Values estimated by a neural network for real and hypothetical materials

Within ML-HSE06, BaNd2Y2O7 (Cmc2_1) (remark: 4f levels left out) is found to have an estimated bandgap of 5.31 eV.
Within ML-HSE06, BaSrCl2F2 (P4mm) is found to have an estimated bandgap of 7.13 eV.
TbAc3(BO3)4 (R32) was studied in ML-HSE06 (remark: 4f levels left out), where its estimated bandgap equals 6.26 eV.
Within ML-HSE06, La2Pt3AlSi4 (P-4m2) is found to have an estimated bandgap of 0.00 eV.
Within ML-HSE06, Fe2Ag4Ge3F18 (P2_1/c) is found to have an estimated bandgap of 2.31 eV.
SrCa2PdPt8 (R-3m) was studied in ML-HSE06, where its estimated bandgap equals 0.00 eV.
AgAsMo2O8 (P2/c) was studied in ML-HSE06, where its estimated bandgap equals 3.08 eV.
Within ML-HSE06, NaCuBr6 (C2/m) is found to have an estimated bandgap of 1.04 eV.
NaCSO3Cl3·H2O (P21/c) was studied in ML-HSE06, where its estimated bandgap equals 6.17 eV.
Within ML-HSE06, BeIn(PO4)(SO4) (I-4m2) is found to have an estimated bandgap of 5.54 eV.
La4SiO8 (Pnma) was studied in ML-HSE06, where its estimated bandgap equals 5.58 eV.
LaCuNb2O7Cl (Pbam) was studied in ML-HSE06, where its estimated bandgap equals 2.97 eV.
BiRuBr (P2_1/c) was studied in ML-HSE06, where its estimated bandgap equals 1.00 eV.
Within ML-HSE06, Tl3TaSe4 (I-43m) is found to have an estimated bandgap of 2.76 eV.
Within ML-HSE06, FrRbFeBr4 (P-1) is found to have an estimated bandgap of 3.52 eV.
ordered In0.875Al0.125Sb (F-43m) was studied in ML-HSE06, where its estimated bandgap equals 0.59 eV.
ordered Hg0.4Zn0.6Se (P2_1) was studied in ML-HSE06, where its estimated bandgap equals 1.29 eV.
Within ML-HSE06, SrAg2GeS4 (I-4) is found to have an estimated bandgap of 1.82 eV.
La4RhAg (P-43m) was studied in ML-HSE06, where its estimated bandgap equals 0.00 eV.
Within ML-HSE06, Na2W6Se3O3 (P-1) is found to have an estimated bandgap of 0.70 eV.
Within ML-HSE06, AgZnCdGaS4 (I-42d) is found to have an estimated bandgap of 2.34 eV.
MgCa2Br6 (P-31m) was studied in ML-HSE06, where its estimated bandgap equals 5.65 eV.
C4H18B2P2 (P2_1/c) was studied in ML-HSE06, where its estimated bandgap equals 6.95 eV.
Within ML-HSE06, LiAl4AgS8 (P-3m1) is found to have an estimated bandgap of 0.26 eV.
Within ML-HSE06, Rh4Cu3Pd (I4/mmm) is found to have an estimated bandgap of 0.00 eV.
Within ML-HSE06, Cu2GeTeSe2 (Imm2) is found to have an estimated bandgap of 0.35 eV.
LiZnAsO4 (I-4) was studied in ML-HSE06, where its estimated bandgap equals 5.26 eV.
Within ML-HSE06, V2PtRhF8 (C2/m) is found to have an estimated bandgap of 0.39 eV.
Rb3CeSm2HfSe8 (C2/m) was studied in ML-HSE06 (remark: 4f levels left out), where its estimated bandgap equals 2.52 eV.
Within ML-DD-r²SCANH with spin-orbit coupling, Rb3TaO3(O2) (P21/c) is found to have an estimated bandgap of 7.46 eV.
Within ML-HSE06, Dy2HgS4 (Pbam) (remark: 4f levels left out) is found to have an estimated bandgap of 2.01 eV.
Cd3AsH3 (Cmc2_1) was studied in ML-HSE06, where its estimated bandgap equals 1.24 eV.